# Approximate values from a learned model for known or invented materials (not calculations)

According to ML-HSE06 hybrid DFT, TaCd$_2$Na$_3$O$_6$ (space group C2/m) has a predicted band gap of 4.02 eV.